Estimates from a network trained on simulations for possibly hypothetical materials (not first-principles results):

At the ML-HSE06 + spin-orbit coupling level, the Cd0.8125Mg0.1875S0.375Se0.625–MgS0.8125Se0.1875 heterointerface, coherently strained to (001)-oriented Hg0.0625Zn0.9375Se (remark: this method failed a lab check) shows a barrier height for electrons going from Cd0.8125Mg0.1875S0.375Se0.625 to MgS0.8125Se0.1875 of 1.23 eV.
At the ML-HSE06 + spin-orbit coupling level, In0.375Al0.4375Ga0.1875As0.4375Sb0.5625/MgS0.5Se0.1875Te0.3125 on In0.375Al0.625As(001) (remark: this method failed a lab check) shows a barrier height for electrons going from In0.375Al0.4375Ga0.1875As0.4375Sb0.5625 to MgS0.5Se0.1875Te0.3125 of 0.26 eV.
According to ML-HSE06 + spin-orbit coupling, the Zn0.5Cd0.5Se–In0.4375Al0.5625As heterointerface, coherently strained to (001)-oriented In0.5625Al0.4375As (remark: this method failed a lab check) has a barrier height for electrons going from Zn0.5Cd0.5Se to In0.4375Al0.5625As of 0.40 eV.
At the ML-HSE06 + spin-orbit coupling level, the Hg0.6875Cd0.3125Te–Cd0.75Mg0.25Te heterointerface, coherently strained to (110)-oriented MgSe0.1875Te0.8125 (remark: this method failed a lab check) shows a barrier height for electrons going from Hg0.6875Cd0.3125Te to Cd0.75Mg0.25Te of 1.05 eV.
At the ML-HSE06 + spin-orbit coupling level, Hg0.125Cd0.875S/In0.75Al0.25P on InP(001) (remark: this method failed a lab check) shows a barrier height for electrons going from Hg0.125Cd0.875S to In0.75Al0.25P of 0.70 eV.
At the ML-HSE06 + spin-orbit coupling level, the MgS–AlP0.9375Sb0.0625 heterointerface, coherently strained to (110)-oriented GaAs (remark: this method failed a lab check) shows a barrier height for electrons going from MgS to AlP0.9375Sb0.0625 of -0.48 eV.
At the ML-HSE06 + spin-orbit coupling level, the In0.5Ga0.5As0.75P0.25–Zn0.625Mg0.375Se heterointerface, coherently strained to (110)-oriented GaAs (remark: this method failed a lab check) shows a barrier height for electrons going from In0.5Ga0.5As0.75P0.25 to Zn0.625Mg0.375Se of 0.37 eV.
At the ML-HSE06 + spin-orbit coupling level, In0.25Ga0.75As/Al0.375Ga0.625As0.4375Sb0.5625 on GaAs(001) (remark: this method failed a lab check) shows a barrier height for electrons going from In0.25Ga0.75As to Al0.375Ga0.625As0.4375Sb0.5625 of 0.54 eV.
At the ML-HSE06 + spin-orbit coupling level, the Si0.25Ge0.75–Si0.09375Ge0.84375Sn0.0625 heterointerface, coherently strained to (001)-oriented Si0.6875Ge0.3125 (remark: this method failed a lab check) shows a barrier height for electrons going from Si0.25Ge0.75 to Si0.09375Ge0.84375Sn0.0625 of 0.02 eV.
According to ML-HSE06 + spin-orbit coupling, the Al0.0625Ga0.9375As0.4375P0.5625–In0.5Al0.1875Ga0.3125P heterointerface, coherently strained to (001)-oriented GaAs (remark: this method failed a lab check) has a barrier height for electrons going from Al0.0625Ga0.9375As0.4375P0.5625 to In0.5Al0.1875Ga0.3125P of 0.04 eV.
At the ML-HSE06 + spin-orbit coupling level, the In0.9375Al0.0625As–In0.8125Al0.1875As heterointerface, coherently strained to (001)-oriented In0.25Al0.75Sb (remark: this method failed a lab check) shows a barrier height for electrons going from In0.9375Al0.0625As to In0.8125Al0.1875As of 0.17 eV.
According to ML-HSE06 + spin-orbit coupling, the Si0.9375Sn0.0625–Si0.5Ge0.5 heterointerface, coherently strained to (110)-oriented GaAs (remark: this method failed a lab check) has a barrier height for electrons going from Si0.9375Sn0.0625 to Si0.5Ge0.5 of 0.23 eV.
According to ML-HSE06 + spin-orbit coupling, the CdSe0.375Te0.625–GaSb heterointerface, coherently strained to (001)-oriented AlSb (remark: this method failed a lab check) has a barrier height for electrons going from CdSe0.375Te0.625 to GaSb of 0.23 eV.
At the ML-HSE06 + spin-orbit coupling level, the ZnS0.3125Se0.1875Te0.5–Al0.0625Ga0.9375As0.4375P0.5625 heterointerface, coherently strained to (110)-oriented Ge (remark: this method failed a lab check) shows a barrier height for electrons going from ZnS0.3125Se0.1875Te0.5 to Al0.0625Ga0.9375As0.4375P0.5625 of -0.17 eV.
According to ML-HSE06 + spin-orbit coupling, the Al0.0625Ga0.9375P–In0.0625Al0.9375P heterointerface, coherently strained to (001)-oriented AlP (remark: this method failed a lab check) has a barrier height for electrons going from Al0.0625Ga0.9375P to In0.0625Al0.9375P of -0.48 eV.
According to ML-HSE06 + spin-orbit coupling, the GaAs0.5625P0.4375–Hg0.125Zn0.875S0.125Se0.875 heterointerface, coherently strained to (001)-oriented Si0.875Ge0.125 (remark: this method failed a lab check) has a barrier height for electrons going from GaAs0.5625P0.4375 to Hg0.125Zn0.875S0.125Se0.875 of -0.39 eV.
According to ML-HSE06 + spin-orbit coupling, the GaAs0.875Sb0.125–Si0.78125Ge0.21875 heterointerface, coherently strained to (110)-oriented GaAs (remark: this method failed a lab check) has a barrier height for electrons going from GaAs0.875Sb0.125 to Si0.78125Ge0.21875 of -0.27 eV.
At the ML-HSE06 + spin-orbit coupling level, InAs0.5625P0.4375/GaSb on GaAs0.125Sb0.875(001) (remark: this method failed a lab check) shows a barrier height for electrons going from InAs0.5625P0.4375 to GaSb of 0.73 eV.
According to ML-HSE06 + spin-orbit coupling, Al0.1875Ga0.8125As/In0.625Al0.375As on InP(001) (remark: this method failed a lab check) has a barrier height for electrons going from Al0.1875Ga0.8125As to In0.625Al0.375As of -0.02 eV.
According to ML-HSE06 + spin-orbit coupling, the In0.75Ga0.25P–AlP heterointerface, coherently strained to (001)-oriented GaAs (remark: this method failed a lab check) has a barrier height for electrons going from In0.75Ga0.25P to AlP of -0.23 eV.
At the ML-HSE06 + spin-orbit coupling level, the Zn0.1875Cd0.125Mg0.6875S–Zn0.1875Mg0.8125S0.5625Se0.4375 heterointerface, coherently strained to (001)-oriented Zn0.3125Mg0.6875Se (remark: this method failed a lab check) shows a barrier height for electrons going from Zn0.1875Cd0.125Mg0.6875S to Zn0.1875Mg0.8125S0.5625Se0.4375 of 0.14 eV.
According to ML-HSE06 + spin-orbit coupling, the Ge0.90625Sn0.09375–Zn0.8125Cd0.1875Se heterointerface, coherently strained to (001)-oriented Zn0.0625Cd0.9375S (remark: this method failed a lab check) has a barrier height for electrons going from Ge0.90625Sn0.09375 to Zn0.8125Cd0.1875Se of 0.24 eV.
At the ML-HSE06 + spin-orbit coupling level, the In0.6875Al0.0625Ga0.25As–Zn0.125Cd0.875S heterointerface, coherently strained to (110)-oriented GaSb (remark: this method failed a lab check) shows a barrier height for electrons going from In0.6875Al0.0625Ga0.25As to Zn0.125Cd0.875S of 0.28 eV.
At the ML-HSE06 + spin-orbit coupling level, the In0.6875Al0.3125P–In0.125Ga0.875As heterointerface, coherently strained to (001)-oriented GaAs (remark: this method failed a lab check) shows a barrier height for electrons going from In0.6875Al0.3125P to In0.125Ga0.875As of -0.44 eV.
According to ML-HSE06 + spin-orbit coupling, the Al0.625Ga0.375Sb–HgS heterointerface, coherently strained to (001)-oriented InP (remark: this method failed a lab check) has a barrier height for electrons going from Al0.625Ga0.375Sb to HgS of -1.39 eV.
At the ML-HSE06 + spin-orbit coupling level, Cd0.75Mg0.25Te/Cd0.8125Mg0.1875Te on CdTe(001) (remark: this method failed a lab check) shows a barrier height for electrons going from Cd0.75Mg0.25Te to Cd0.8125Mg0.1875Te of -0.06 eV.
At the ML-HSE06 + spin-orbit coupling level, In0.5625Ga0.4375As/In0.125Al0.1875Ga0.6875As on In0.525Ga0.475P(001) (remark: this method failed a lab check) shows a barrier height for electrons going from In0.5625Ga0.4375As to In0.125Al0.1875Ga0.6875As of 0.43 eV.
According to ML-HSE06 + spin-orbit coupling, Al0.9375Ga0.0625As/Al0.625Ga0.375As0.625Sb0.375 on InP(001) (remark: this method failed a lab check) has a barrier height for electrons going from Al0.9375Ga0.0625As to Al0.625Ga0.375As0.625Sb0.375 of 0.35 eV.
According to ML-HSE06 + spin-orbit coupling, the In0.625Al0.0625Ga0.3125As–In0.75Al0.25As0.9375Sb0.0625 heterointerface, coherently strained to (110)-oriented InP (remark: this method failed a lab check) has a barrier height for electrons going from In0.625Al0.0625Ga0.3125As to In0.75Al0.25As0.9375Sb0.0625 of 0.20 eV.
According to ML-HSE06 + spin-orbit coupling, the GaAs0.6875P0.3125–Al0.75Ga0.25P heterointerface, coherently strained to (110)-oriented GaP (remark: this method failed a lab check) has a barrier height for electrons going from GaAs0.6875P0.3125 to Al0.75Ga0.25P of -0.28 eV.
At the ML-HSE06 + spin-orbit coupling level, the AlAs0.5P0.5–Al0.625Ga0.375As0.25P0.75 heterointerface, coherently strained to (001)-oriented AlAs0.0625P0.9375 (remark: this method failed a lab check) shows a barrier height for electrons going from AlAs0.5P0.5 to Al0.625Ga0.375As0.25P0.75 of 0.19 eV.
At the ML-HSE06 + spin-orbit coupling level, In0.1875Al0.75Ga0.0625As/In0.4375Ga0.5625As on InP(001) (remark: this method failed a lab check) shows a barrier height for electrons going from In0.1875Al0.75Ga0.0625As to In0.4375Ga0.5625As of -0.77 eV.